compound	method	unrelaxed work of separation [J/m²]
titanium disulfide contact to monolayer tungsten disulfide	ML-r2SCAN+rVV10	0.3
zirconium silicon sulfide contact to monolayer MoSSe (Se side down)	ML-r2SCAN+rVV10	0.3
molybdenum(111) contact to monolayer platinum ditelluride	ML-r2SCAN+rVV10	2.6
copper(110) contact to monolayer bismuth selenide	ML-r2SCAN+rVV10	1.6
cadmium(0001) contact to monolayer lead iodide	ML-r2SCAN+rVV10	0.3
monolayer MoSSe (Se side down) on Sn(101)	ML-r2SCAN+rVV10	0.4
monolayer ZrS2 on V(110)	ML-r2SCAN+rVV10	3.4
niobium(110) contact to monolayer germanium selenide	ML-r2SCAN+rVV10	4.5
monolayer α-In2Se3 (octahedral In down) on NiSi2(110)	ML-r2SCAN+rVV10	0.7
palladium(100) contact to monolayer molybdenum disulfide	ML-r2SCAN+rVV10	1.7
titanium carbide (100) contact to monolayer molybdenum disulfide	ML-r2SCAN+rVV10	0.5
hafnium(10-10) contact to monolayer WSSe (S side down)	ML-r2SCAN+rVV10	3.3
monolayer MoTe2 on Ti(10-11)	ML-r2SCAN+rVV10	1.8
lead(110) contact to monolayer tin disulfide	ML-r2SCAN+rVV10	0.5
chromium(100) contact to monolayer gallium(II) sulfide	ML-r2SCAN+rVV10	4.7
monolayer PtTe2 on VS2	ML-r2SCAN+rVV10	0.3
rhodium(100) contact to monolayer hafnium disulfide	ML-r2SCAN+rVV10	2.0
tin(101) contact to monolayer hafnium diselenide	ML-r2SCAN+rVV10	0.4
vanadium diselenide contact to monolayer tin selenide	ML-r2SCAN+rVV10	0.4
ruthenium(11-20) contact to monolayer antimony telluride	ML-r2SCAN+rVV10	4.2
vanadium(100) contact to monolayer bismuth selenide	ML-r2SCAN+rVV10	6.0
arsenic(0001) contact to monolayer tin monoxide	ML-r2SCAN+rVV10	0.2
zirconium carbide (100) contact to monolayer molybdenum diselenide	ML-r2SCAN+rVV10	0.6
monolayer MoSi2N4 on Zn(0001)	ML-r2SCAN+rVV10	0.4